These calculated values have been blurred a little, so none is exact

approximate hybrid DFT (HSE06) gives the hafnium vacancy adjacent to a sulfur-for-oxygen substitution in monoclinic hafnium(IV) oxide (#14) (remark: S_O–v_Hf can rearrange into a lower defect; v_Hf(-4) may not be converged) a pair binding energy (n-type limit, E_F = E_c, positive = bound) of 1.77 eV.